Machine-learning estimates, not calculations

compound	case	theory	binding energy Eb (> 0 is attractive) for neutral pair from neutral constituents [eV]
4H-carborundum	As_C–Ti_Si center	estimated HSE	1.26